Approximate values from a learned model for possibly hypothetical materials.

| Compound | Space group | Case | Method | Remark | Result |
|---|---|---|---|---|---|
| Zn2Ag2MgLa | P-3m1, #164 | - | ML-DFT (r2SCAN) | - | lowest volume plasmon energy Ep 10.9 eV |
| Mg3SrSiN4 | I41/a, #88 | point defect B_Si, optimal growth conditions for forming the defect | ML-r²SCAN with HSE06 band edges | further charges may be stable | defect formation energy ΔHD,q (q = 0, EF = EV) 2.43 eV |
| LiBa4Ge3B3N10 | Imma, #74 | - | ML-r²SCAN shifted to the HSE06 gap | - | Abbe number Vd 25.2 |
| BaHfN2(001) [P4/nmm]/HgCdTe2(001) [P-4m2] [zincblende (100)] | - | - | ML-r²SCAN+rVV10 with HSE06 band edges | - | conduction band step from HgCdTe2 to BaHfN2 1.96 eV |
| Na2Eu5O8 | C2/m | - | ML-DFT (r2SCAN) | - | stiffness matrix element C66 48.6 GPa |
| TaAg3TeSe2S | Cm, #8 | - | ML-DFT (r2SCAN) | - | max. thickness-mode k² 0.73 % |
| Pa2PoO7 | R-3m | - | ML-DFT (r2SCAN) | - | Fröhlich coupling constant α for electrons 5.3 |
| ScTiY2B | P4/mmm, #123 | - | ML-DFT (r2SCAN) | - | colour parameter L* 74.2 |